Estimated by a model fitted to DFT

Task: estimate the ML-r2SCAN+rVV10 result for the interface between Rh(111) and ilmenite-type MgTiO3(10−14) (remark: this method failed a lab check: a work of adhesion's change between two substrates).
Answer: interfacial cleavage energy 1.2 J/m2